Machine-learning estimates for real and hypothetical materials (not calculations):

| formula | space group | theory | result |
|---|---|---|---|
| Rb2O2H2SeF4 | Cmc21 | ML-r²SCAN shifted to the HSE06 gap | Abbe number 49.1 |
| monoclinic NbO4Yb | - | ML-r2SCAN meta-GGA | electron density of states mass 20.2 m_e |
| Ca3Ti2O7 | I4/mmm | ML-r²SCAN with spin–orbit coupling | valence spin splitting coefficient α 0.0000 eV Å |
| Mg2P2Pd3 | C2/m, #12 | ML-r2SCAN meta-GGA | daylight through a 10 nm film 34.8 % |
| CrSbSe3 | C2/m, #12 | ML-r²SCAN+rVV10 | cohesive energy 3.45 eV/atom |
| FeMnO12Ta4 | P63mc, #186 | ML-r²SCAN+U and HSE06 | total infrared intensity 25550 km/mol |
| Na2Te4O9 | I-42d | ML-r²SCAN, of the electrons alone, at long wavelengths | birefringence 0.095 |
| Bi5Pd2Sr5 | P2/m, #10 | ML-r2SCAN meta-GGA | elastic constant (C11) 63 GPa |